Output of a DFT surrogate for known or invented materials (not simulated directly)

Calculations on MoCu₃C in P4/mmm with ML-r²SCAN yield a bulk modulus of 203 GPa.
With ML-r2SCAN+rVV10, we obtain for Er₄ZrAs₂Se₂S in Immm a bulk modulus of 98 GPa.
Calculations on Sr₂AlSbO₅ in P1 with ML-r²SCAN yield a bulk modulus of 66 GPa.
With ML-r²SCAN, we obtain for HfTiRh₂Sb₂ in Pm a bulk modulus of 153 GPa.
With ML-r2SCAN+U, we obtain for ZnMo₂O₇ in C2/c a bulk modulus of 61 GPa.
Calculations on AuTaRu₂ in Fm3̄m with ML-r2SCAN+rVV10 yield a bulk modulus of 275 GPa.
With ML-r²SCAN, we obtain for Tb₂Cr₂Si₃ in C2/m a bulk modulus of 94 GPa.
With ML-r²SCAN, we obtain for Sc₃In₆Cu₂Pd₁₅ in Imm2 a bulk modulus of 141 GPa.
Calculations on Sr5Si2P in I4/mcm with ML-r²SCAN yield a bulk modulus of 37 GPa.
Calculations on Sr₈TaNb₄In₃Sn in C2/m with ML-r²SCAN yield a bulk modulus of 34 GPa.
With ML-r²SCAN, we obtain for La₂Ni₂Sn in Cmmm a bulk modulus of 71 GPa.
Calculations on Mn₂Co₂Ge in C2/m with ML-r²SCAN yield a bulk modulus of 139 GPa.
With ML-r²SCAN, we obtain for Ca₃ZnCu₂Ge₃ in P6₃mc a bulk modulus of 65 GPa.
Calculations on K₂Na₄YTlF₁₂ in P1̄ with ML-r2SCAN+rVV10 yield a bulk modulus of 44 GPa.
With ML-r²SCAN, we obtain for VUO4 in P4/mmm a bulk modulus of 217 GPa.
Calculations on SrRu2AsP in P63mc with ML-r²SCAN yield a bulk modulus of 107 GPa.
Calculations on ZnMnIrO6 in C2 with ML-r2SCAN+U yield a bulk modulus of 157 GPa.
Calculations on TaTi₂ in P6₃/mmc with ML-LDA yield a bulk modulus of 159 GPa.
Calculations on Sc₆Ni₂Ru in I4/mcm with ML-r²SCAN yield a bulk modulus of 85 GPa.
Calculations on Ba₄CaZr₅O₁₅ in Cmmm with ML-r²SCAN yield a bulk modulus of 165 GPa.
Calculations on Ba9Th6Mg3B4O30 in C2 with ML-r²SCAN yield a bulk modulus of 119 GPa.
Calculations on MgGa₃NiO₉ in P2₁/c with ML-r2SCAN+U yield a bulk modulus of 190 GPa.
With ML-r²SCAN, we obtain for HfCr₂Co₂Ni₂ in Cm a bulk modulus of 155 GPa.
Calculations on Y₃V₂Ge₃C in P2₁ with ML-r2SCAN+rVV10 yield a bulk modulus of 106 GPa.